{"compound": "LuB2 on AlGaAs2(110)", "method": "ML-r2SCAN", "interfacial energy [J/m²]": 0.94}
{"compound": "FeNi/AlGaN2 (10-10) stack", "method": "ML-r2SCAN", "interfacial energy [J/m²]": 3.11}
{"compound": "HfNi2Ga/Si (100) stack", "method": "ML-r2SCAN", "interfacial energy [J/m²]": 0.36}
{"compound": "YPt3/ZnO (000-1) stack", "method": "ML-r2SCAN", "interfacial energy [J/m²]": -0.27}
{"compound": "Pb on CdTe(110)", "method": "ML-r2SCAN", "interfacial energy [J/m²]": 0.28}
{"compound": "Cu2As/AlGaN2 (10-10) stack", "method": "ML-r2SCAN", "interfacial energy [J/m²]": 1.55}
{"compound": "VGe2/Si (110) stack, with segregated La", "method": "ML-r2SCAN", "interfacial energy [J/m²]": 0.55}
{"compound": "LaSn3/3C-SiC (110) stack", "method": "ML-r2SCAN", "interfacial energy [J/m²]": 1.97}